{"formula": "InSiNpO6", "sg": "P42nm, #102", "xc": "ML-r2SCAN", "averaged LO-phonon energy ELO [meV]": 71.8}
{"formula": "C6H6SrCl2N2O", "sg": "Pc, #7", "xc": "ML-r²SCAN+rVV10 and r²SCAN", "averaged LO-phonon energy ELO [meV]": 27.5}
{"formula": "ordered In1.75Ga0.25O3", "sg": "C2/c, #15", "xc": "ML-r2SCAN", "averaged LO-phonon energy ELO [meV]": 66.7}
{"formula": "Cs2Ti6O13", "sg": "C2/m, #12", "xc": "ML-r2SCAN", "averaged LO-phonon energy ELO [meV]": 77.8}
{"formula": "LaOI", "sg": "Cmm2, #35", "xc": "ML-r²SCAN+rVV10 and r²SCAN", "averaged LO-phonon energy ELO [meV]": 35.0}
{"formula": "Ca2BiTaO6", "sg": "C2/m", "xc": "ML-r2SCAN", "averaged LO-phonon energy ELO [meV]": 64.3}
{"formula": "BaV2PbBr2O6", "sg": "P1, #1", "xc": "ML-r²SCAN+rVV10 and r²SCAN", "averaged LO-phonon energy ELO [meV]": 30.7}
{"formula": "Cd4HgS5", "sg": "I-4", "xc": "ML-r2SCAN", "averaged LO-phonon energy ELO [meV]": 29.8}
{"formula": "HfNiSn", "sg": "F-43m, #216", "xc": "ML-r2SCAN", "averaged LO-phonon energy ELO [meV]": 30.1}
{"formula": "Ag3ReO5", "sg": "P3121, #152", "xc": "ML-r2SCAN", "averaged LO-phonon energy ELO [meV]": 28.1}
{"formula": "NaNbO3", "sg": "C2/c, #15", "xc": "ML-r2SCAN", "averaged LO-phonon energy ELO [meV]": 69.8}
{"formula": "BaAg2GeS4", "sg": "I222, #23", "xc": "ML-r2SCAN", "averaged LO-phonon energy ELO [meV]": 23.0}
{"formula": "C6H3ClF3NO", "sg": "P21/c, #14", "xc": "ML-r²SCAN+rVV10 and r²SCAN", "averaged LO-phonon energy ELO [meV]": 51.0}
{"formula": "Sr3Si2O7", "sg": "Ima2", "xc": "ML-r2SCAN", "averaged LO-phonon energy ELO [meV]": 50.6}
{"formula": "GeO", "sg": "Pca21, #29", "xc": "ML-r²SCAN+rVV10 and r²SCAN", "averaged LO-phonon energy ELO [meV]": 65.2}
{"formula": "CaYAgTe3", "sg": "Cmcm, #63", "xc": "ML-r²SCAN+rVV10 and r²SCAN", "averaged LO-phonon energy ELO [meV]": 20.6}
{"formula": "AlNbO4", "sg": "Pnc2, #30", "xc": "ML-r2SCAN", "averaged LO-phonon energy ELO [meV]": 86.0}
{"formula": "ordered Mg0.5Cd0.5Se", "sg": "R3m, #160", "xc": "ML-r²SCAN+rVV10 and r²SCAN", "averaged LO-phonon energy ELO [meV]": 30.7}
{"formula": "Y6ZnGe2S14", "sg": "P3", "xc": "ML-r2SCAN", "averaged LO-phonon energy ELO [meV]": 34.2}
{"formula": "ordered Mg0.8Zn0.2O", "sg": "I4, #79", "xc": "ML-r2SCAN", "averaged LO-phonon energy ELO [meV]": 81.4}
{"formula": "YSr2O4I", "sg": "Pc, #7", "xc": "ML-r2SCAN", "averaged LO-phonon energy ELO [meV]": 42.1}
{"formula": "Rb3Sb", "sg": "Fm-3m", "xc": "ML-r²SCAN+rVV10 and r²SCAN", "averaged LO-phonon energy ELO [meV]": 12.0}
{"formula": "Ba2Ge", "sg": "Pnma", "xc": "ML-r2SCAN", "averaged LO-phonon energy ELO [meV]": 15.4}
{"formula": "RbCrP2Se5S2", "sg": "C2, #5", "xc": "ML-r²SCAN+rVV10 and r²SCAN", "averaged LO-phonon energy ELO [meV]": 19.4}
{"formula": "Ti2SnSe3F2", "sg": "Pnma, #62", "xc": "ML-r²SCAN+rVV10 and r²SCAN", "averaged LO-phonon energy ELO [meV]": 28.0}
{"formula": "In7CoO12", "sg": "C2/c, #15", "xc": "ML-r2SCAN", "averaged LO-phonon energy ELO [meV]": 62.1}
{"formula": "Ag2Mg2SO6", "sg": "C2/m, #12", "xc": "ML-r2SCAN", "averaged LO-phonon energy ELO [meV]": 65.6}
{"formula": "Mo2TeN6", "sg": "P321, #150", "xc": "ML-r2SCAN", "averaged LO-phonon energy ELO [meV]": 70.4}
{"formula": "Ca4ZnS5", "sg": "I4, #79", "xc": "ML-r2SCAN", "averaged LO-phonon energy ELO [meV]": 34.6}
{"formula": "Cs6HgSe4", "sg": "R-3m, #166", "xc": "ML-r²SCAN+rVV10 and r²SCAN", "averaged LO-phonon energy ELO [meV]": 13.8}
{"formula": "RaC2S2O6F6", "sg": "C2/c, #15", "xc": "ML-r²SCAN+rVV10 and r²SCAN", "averaged LO-phonon energy ELO [meV]": 33.4}
{"formula": "Ca3HfTi2N6", "sg": "C2/m, #12", "xc": "ML-r2SCAN", "averaged LO-phonon energy ELO [meV]": 68.5}